# Machine-learning estimates for known or invented materials (not first-principles results)

## RbTe3O6F(01-12) surface (#148)
ML-DFT-r2SCAN results
surface energy: 0.24 J/m2

## Nb2AlC/Si(001) Schottky contact
ML-DFT-r2SCAN results
interface energy: 0.64 J/m²